Estimated by a model fitted to DFT

estimated HSE06 predicts that Cu on Hf's site next to Ti on Hf's site in monoclinic HfO2 has a fixed-charge binding energy (q = -2) of 0.36 eV.
ML-predicted HSE06 gives the In_C-Ni_i complex in 4H-SiC (remark: shallow levels aren't counted) a thermodynamic charge transition level (0/-1) from the valence band of 1.97 eV.